Estimates, from a fitted model

# ML-estimated formation enthalpy [eV/atom]; ML-estimated rigidity modulus [GPa]
Ag2 Fe1 Se4 Sn1: -0.31 14.7
Sm2SF4: -3.9 48.4
MnPt2: -0.41 94
Lu1 Si3: -0.38 60
O25Si9: -2.2 22.9
Cd1 O4 Y2: -3.2 51
Cl1 Cr1 In1 O4: -1.7 17.2
As2Na: -0.32 12.7
In2 O11 Re4: -1.7 86
LiGdH4: -0.58 41.9
Au1 Bi1 Ni2: 0.00 30.6
Br6 Cd1 K4: -1.8 7.7
K2SiSe3: -1.2 8.0
Im-3 Ba0.85Te0.1As11.9Ir4: -0.55 71
Gd2 O5 Ti1: -3.7 65
Au3 S2: -0.02 8.7